Estimated by a model fitted to DFT

## P-3m1 SiTe2(0001) on Fm-3m Au(111)
ML-estimated r2SCAN+rVV10 results
interfacial work of separation: 1.04 J/m2